Crystal & Symmetry & Method & Result \\
\hline
MgSi & Pnma & ML-r2SCAN meta-GGA & product of resistivity and electron mean free path along the least favourable axis 44 ×10⁻¹⁶ Ω m² \\
V₂O₃F & Cmcm, No. 63 & ML-r²SCAN+U & ω_max 845 cm-1 \\